Surrogate-model predictions

* CuSbS2(001) [Pnma]/Li3N(11-20) [P6/mmm]: ML-predicted r²SCAN+rVV10 work per unit area to separate the interface into two free surfaces 1.47 J m⁻²
* BaTiO3(110) [P4mm]/Rb2SnCl6(110) [Fm-3m]: ML-predicted r²SCAN+rVV10 work per unit area to separate the interface into two free surfaces 0.37 J m⁻²